Machine-learning estimates, not calculations

compound, theory, remark, work of separation [J/m²]
film of PtIn₂(111) on Mn₂Au(001), estimated r2SCAN+rVV10, -, 2.21
film of SrSn(001) on SrMg(111), estimated r2SCAN+rVV10, -, 1.19
Fm-3m Au(100) on Pm-3m LiTl(110), estimated r2SCAN+rVV10, -, 2.2
film of Mo₅Si₃(101) on FeP₂(010), estimated r2SCAN+rVV10, this method failed a lab check: work of separation, 3.6
film of Ru₅Si₃(010) on BiGaO₃(001), estimated r2SCAN+rVV10, this method failed a lab check: work of separation, 1.72
film of rhombohedral CuAlO₂(01-12) on Ba₂CaWO₆(110), estimated r2SCAN+rVV10, -, 1.69
film of Fe(111) on GdTaO₄(010), estimated r2SCAN+rVV10, this method failed a lab check: work of separation, 1.52
film of Pt(111) on CaAg(001), estimated r2SCAN+rVV10, -, 3.26
film of MnIr(110) on YH₂(110), estimated r2SCAN+rVV10, -, 2.59
film of bcc W(100) on Fe₂B(211), estimated r2SCAN+rVV10, -, 5.42
film of Gd₂BiO₂(103) on TiSb₂(101), estimated r2SCAN+rVV10, -, 1.28
Fm-3m KI(110) on Pnma LaYO3(001), estimated r2SCAN+rVV10, -, 0.46
film of TaTe₂(20-1) on cubic La(111), estimated r2SCAN+rVV10, -, 1.99
film of Pt₂Si(112) on Ti₂GaC(0001), estimated r2SCAN+rVV10, -, 4.79
Fm-3m NaI(100) on P-3m1 SnS2(0001), estimated r2SCAN+rVV10, -, 0.2
film of Ti₆Ge₅(110) on LaZn(110), estimated r2SCAN+rVV10, -, 2.49
film of YNbO₄(22-1) on RbLaO₂(0001), estimated r2SCAN+rVV10, -, 0.39
film of YB₂(10-11) on NbIr(101), estimated r2SCAN+rVV10, -, 3.47
Fm-3m ZrN(100) on I4/mmm TiH2(101), estimated r2SCAN+rVV10, -, 1.62
CuZn(110)/ruthenium diboride-type OsB₂(210) interface, estimated r2SCAN+rVV10, "this method has passed no lab check, and failed one on pairs that react", 2.91
film of cubic TaN(100) on Zr₂Ni(101), estimated r2SCAN+rVV10, -, 3.4
film of Co₂FeAl(110) on P(010), estimated r2SCAN+rVV10, this method failed a lab check: work of separation, 1.93
film of TiIr₃(100) on Nb₂GaC(0001), estimated r2SCAN+rVV10, -, 6.5
film of VP(10-10) on Cs(100), estimated r2SCAN+rVV10, -, 1.06